{"compound": "Hg₀.₁₂₅Mg₀.₈₇₅Te–Cd₀.₆₂₅Mg₀.₃₇₅Te heterointerface (substrate: CdTe(001))", "method": "ML-HSE06 with spin–orbit coupling", "remark": "this method failed a lab check", "valence-band edge of the first layer above that of the second layer [eV]": -0.24}
{"compound": "In0.875Ga0.125As/In0.375Al0.1875Ga0.4375As on GaAs(110)", "method": "ML-HSE06 with spin–orbit coupling", "remark": "this method failed a lab check", "valence-band edge of the first layer above that of the second layer [eV]": 0.29}
{"compound": "GaAs₀.₅Sb₀.₅–Cd₀.₁₂₅Mg₀.₈₇₅Se heterointerface (substrate: InP(001))", "method": "ML-HSE06 with spin–orbit coupling", "remark": "this method failed a lab check", "valence-band edge of the first layer above that of the second layer [eV]": 2.06}
{"compound": "In₀.₃₁₂₅Ga₀.₆₈₇₅As₀.₂₅P₀.₇₅–GaAs heterointerface (substrate: Si₀.₇₅Ge₀.₂₅(110))", "method": "ML-HSE06 with spin–orbit coupling", "remark": "this method failed a lab check", "valence-band edge of the first layer above that of the second layer [eV]": -0.31}
{"compound": "GaAs0.9375Sb0.0625/GaAs0.9375P0.0625 on AlAs(001)", "method": "ML-HSE06 with spin–orbit coupling", "remark": "this method failed a lab check", "valence-band edge of the first layer above that of the second layer [eV]": 0.12}
{"compound": "In0.25Al0.75Sb/AlAs0.5625P0.4375 on InP(001)", "method": "ML-HSE06 with spin–orbit coupling", "remark": "this method failed a lab check", "valence-band edge of the first layer above that of the second layer [eV]": 1.11}
{"compound": "Zn₀.₃₁₂₅Cd₀.₆₈₇₅Se–InAs₀.₁₂₅P₀.₈₇₅ heterointerface (substrate: InP(110))", "method": "ML-HSE06 with spin–orbit coupling", "remark": "this method failed a lab check", "valence-band edge of the first layer above that of the second layer [eV]": -0.42}
{"compound": "In0.6875Al0.3125As0.25Sb0.75/In0.3125Al0.4375Ga0.25Sb on GaSb(001)", "method": "ML-HSE06 with spin–orbit coupling", "remark": "this method failed a lab check", "valence-band edge of the first layer above that of the second layer [eV]": -0.03}
{"compound": "AlAs–In₀.₁₈₇₅Ga₀.₈₁₂₅As₀.₄₃₇₅Sb₀.₅₆₂₅ heterointerface (substrate: GaAs(001))", "method": "ML-HSE06 with spin–orbit coupling", "remark": "this method failed a lab check", "valence-band edge of the first layer above that of the second layer [eV]": -1.40}
{"compound": "Al₀.₈₁₂₅Ga₀.₁₈₇₅P–AlAs heterointerface (substrate: GaAs(001))", "method": "ML-HSE06 with spin–orbit coupling", "remark": "this method failed a lab check", "valence-band edge of the first layer above that of the second layer [eV]": -0.23}
{"compound": "CdS₀.₇₅Te₀.₂₅–Al₀.₄₃₇₅Ga₀.₅₆₂₅As₀.₅₆₂₅P₀.₄₃₇₅ heterointerface (substrate: GaAs(001))", "method": "ML-HSE06 with spin–orbit coupling", "remark": "this method failed a lab check", "valence-band edge of the first layer above that of the second layer [eV]": -0.20}
{"compound": "Zn₀.₈₇₅Cd₀.₁₂₅Se–In₀.₅Al₀.₃₁₂₅Ga₀.₁₈₇₅As heterointerface (substrate: Si₀.₃₇₅Ge₀.₆₂₅(001))", "method": "ML-HSE06 with spin–orbit coupling", "remark": "this method failed a lab check", "valence-band edge of the first layer above that of the second layer [eV]": -0.85}
{"compound": "GaAs₀.₃₇₅Sb₀.₆₂₅–In₀.₉₃₇₅Ga₀.₀₆₂₅As₀.₁₈₇₅P₀.₈₁₂₅ heterointerface (substrate: CdS₀.₁₂₅Se₀.₈₇₅(001))", "method": "ML-HSE06 with spin–orbit coupling", "remark": "this method failed a lab check", "valence-band edge of the first layer above that of the second layer [eV]": 0.70}
{"compound": "In₀.₃₁₂₅Ga₀.₆₈₇₅As₀.₃₁₂₅Sb₀.₆₈₇₅–Al₀.₃₇₅Ga₀.₆₂₅Sb heterointerface (substrate: InAs(001))", "method": "ML-HSE06 with spin–orbit coupling", "remark": "this method failed a lab check", "valence-band edge of the first layer above that of the second layer [eV]": 0.04}
{"compound": "In₀.₃₁₂₅Al₀.₆₈₇₅As₀.₆₂₅P₀.₃₇₅–Si₀.₂₅Ge₀.₇₅ heterointerface (substrate: Si₀.₇₅Ge₀.₂₅(001))", "method": "ML-HSE06 with spin–orbit coupling", "remark": "this method failed a lab check", "valence-band edge of the first layer above that of the second layer [eV]": -0.78}
{"compound": "Al₀.₆₂₅Ga₀.₃₇₅As₀.₃₇₅P₀.₆₂₅–In₀.₀₆₂₅Al₀.₁₈₇₅Ga₀.₇₅As₀.₈₇₅Sb₀.₁₂₅ heterointerface (substrate: GaAs(001))", "method": "ML-HSE06 with spin–orbit coupling", "remark": "this method failed a lab check", "valence-band edge of the first layer above that of the second layer [eV]": -0.70}
{"compound": "AlP₀.₃₇₅Sb₀.₆₂₅–GaAs₀.₈₇₅Sb₀.₁₂₅ heterointerface (substrate: GaAs(001))", "method": "ML-HSE06 with spin–orbit coupling", "remark": "this method failed a lab check", "valence-band edge of the first layer above that of the second layer [eV]": 0.06}
{"compound": "In₀.₉₃₇₅Ga₀.₀₆₂₅As–In₀.₃₁₂₅Ga₀.₆₈₇₅Sb heterointerface (substrate: GaAs₀.₃₇₅Sb₀.₆₂₅(001))", "method": "ML-HSE06 with spin–orbit coupling", "remark": "this method failed a lab check", "valence-band edge of the first layer above that of the second layer [eV]": -0.81}
{"compound": "In₀.₂₅Al₀.₇₅As–Zn₀.₉₃₇₅Mg₀.₀₆₂₅S₀.₁₂₅Se₀.₈₇₅ heterointerface (substrate: GaAs(001))", "method": "ML-HSE06 with spin–orbit coupling", "remark": "this method failed a lab check", "valence-band edge of the first layer above that of the second layer [eV]": 0.78}
{"compound": "Zn0.75Mg0.25Se/AlSb on ZnTe(001)", "method": "ML-HSE06 with spin–orbit coupling", "remark": "this method failed a lab check", "valence-band edge of the first layer above that of the second layer [eV]": -1.28}
{"compound": "In₀.₃₁₂₅Ga₀.₆₈₇₅As₀.₁₈₇₅Sb₀.₈₁₂₅–In₀.₀₆₂₅Ga₀.₉₃₇₅Sb heterointerface (substrate: GaSb(001))", "method": "ML-HSE06 with spin–orbit coupling", "remark": "this method failed a lab check", "valence-band edge of the first layer above that of the second layer [eV]": -0.05}
{"compound": "In0.875Al0.125As0.8125Sb0.1875/Al0.6875Ga0.3125Sb on In0.3125Ga0.6875Sb(001)", "method": "ML-HSE06 with spin–orbit coupling", "remark": "this method failed a lab check", "valence-band edge of the first layer above that of the second layer [eV]": -0.13}
{"compound": "AlP/Al0.875Ga0.125As on GaAs(001)", "method": "ML-HSE06 with spin–orbit coupling", "remark": "this method failed a lab check", "valence-band edge of the first layer above that of the second layer [eV]": -0.43}
{"compound": "Zn₀.₃₁₂₅Cd₀.₆₈₇₅Se–In₀.₆₂₅Al₀.₃₇₅As heterointerface (substrate: InP(001))", "method": "ML-HSE06 with spin–orbit coupling", "remark": "this method failed a lab check", "valence-band edge of the first layer above that of the second layer [eV]": -0.64}